Estimates for ideal, clean interfaces

We ran ML-predicted r²SCAN+rVV10 on a hexagonal TaSi2(0001)/TaN(10-10) [P-6m2] junction and found that its work of separation per unit area is 2.6 J m⁻².
When a hexagonal NbGe2(0001)/orthorhombic Cu3Al(001) junction is calculated with ML-predicted r²SCAN+rVV10, the work of separation per unit area is 3.2 J m⁻².
When P4/nmm BaHCl(101) on C2/m Y2Si2O7(110) is calculated with ML-predicted r²SCAN+rVV10, the work of separation per unit area is 0.7 J m⁻².
When a Na(110)/MgO(110) stack is calculated with ML-predicted r²SCAN+rVV10 (remark: this method failed a lab check: a work of adhesion's change between two substrates), the interface separation energy is 1.1 J m⁻².
We ran ML-predicted r²SCAN+rVV10 on a cubic TmAu(100)/orthorhombic Ca2Sn(100) junction (remark: this method failed a lab check: work of separation) and found that its work of separation per unit area is 1.7 J m⁻².
We ran ML-predicted r²SCAN+rVV10 on a cubic Cr(100)/cubic Ti3InN(100) junction and found that its work of separation per unit area is 4.4 J m⁻².
When a Rh(111)/YTaO4(010) stack is calculated with ML-predicted r²SCAN+rVV10 (remark: this method failed a lab check: a work of adhesion's change between two substrates), the interface separation energy is 1 J m⁻².
We ran ML-predicted r²SCAN+rVV10 on an orthorhombic Nb3B4(001)/tetragonal GdVO4(110) junction (remark: this method failed a lab check: work of separation) and found that its work of separation per unit area is 2.1 J m⁻².